Predictions of a model fitted to DFT:

We ran ML-RPBE on the (100) surface plane of W2As3 in No. 12 and found that its Ead of H using RPBE is 0.17 eV.

When Ga8SeS7 in No. 59 is calculated with ML-r2SCAN and r2SCAN+rVV10, the static dielectric constant ε0 is 8.9.

When the TaN(110)–single-layer MoS2 interface is calculated with ML-r2SCAN+rVV10 with HSE06 band edges (remark: this method failed a lab check), the Ec − EF at the interface is 0.54 eV.

When In2PtRh in No. 44 is calculated with ML-PBEsol+SOC, the intrinsic resistivity at 300 K is 13.8 μΩ-cm.

We ran ML-r2SCAN+rVV10 on Cr(110) on a SiC(10−10) (4H type) substrate (remark: this method failed a lab check) and found that its work of separation is 3.77 J/m².

We ran an ML model of the study of a defect (r2SCAN+rVV10, against HSE06's band edges) on an interstitial Li atom in CaGe3As6S14 in No. 4 (remark: further charges may be stable) and found that its defect formation energy for a midgap Fermi level, minimized over the allowed atomic chemical potentials is 0.72 eV.

We ran ML-r2SCAN on amorphous Zr50Nb35La8Hf7 oxide (remark: a learned potential made the glass) and found that its dielectric constant κ (static) is 23.3.

We ran ML-r2SCAN on the (113) surface plane of Rh4NiSc5 in No. 123 and found that its γ_surf is 1.87 J/m².